Calculated results with some random noise added

tetragonal rutile SnO2, hydrogen atom at an interstitial site beside a hydrogen atom at an interstitial site / approximate HSE06 / E_B (neutral): -0.15 eV